ML estimates for possibly hypothetical materials (not first-principles results).

CrSi2-type NbGe2(0001)/monoclinic Bi2Se3O10(11-1) interface
functional: ML-r2SCAN+rVV10 with HSE06 band edges
remark: this method failed a lab check
electron barrier: 1.46 eV

zincblende magnesium telluride, Mg_{i} diffusion, ion charge: 2, path: the easiest
functional: ML-r2SCAN on a learned potential's paths
migration barrier: 0.73 eV

Rh5Ni (1 1 1) (space group Pmmm, orthorhombic)
functional: ML-DFT (r2SCAN)
surface energy: 2.30 J/m2

FrCo(SO4)2 (space group P-1), Co vacancy
functional: ML-r2SCAN with HSE06 band edges
remark: further charges may be stable
transition level above valence band (+1/0): 0.99 eV

Al2Fe15Nd2 (space group R-3m, rhombohedral)
functional: ML-DFT (r2SCAN)
plasma frequency: 2.99 eV

a-Si0.58La0.32Ta0.1O1.89
functional: an ML model of a learned potential
density: 4.22 g/cm³

Ca8(H6TeO6)(P8O24)·2H2O (space group P-1, triclinic)
functional: ML-DFT (r2SCAN)
predicted band gap: 4.59 eV

In(101) on W2C(101) (ζ-Fe2N type)
functional: ML-r2SCAN+rVV10
remark: this method failed a lab check
work of separation: 2.46 J/m²